Estimated by a model fitted to DFT

formula & symmetry & system & method & binding energy (positive if they attract) (Sn_Al(+1) + O_i(-2) → Sn_Al–O_i(-1)) [eV] \\
\hline
α-Al2O3 & R-3c & complex of Sn in place of one Al atom and an extra, interstitial O atom & estimated HSE06 & 1.35 \\